| Formula | Method | Remark | E_form [eV/atom] |
|---|---|---|---|
| amorphous phosphorus niobium oxide (P0.9Nb0.1O2.5) | ML-r²SCAN+rVV10 | a learned potential made the glass | -2.26 |
| amorphous SiBSrOx (Si:B:Sr = 57:28:15) | ML-r²SCAN+rVV10 | a learned potential made the glass | -2.93 |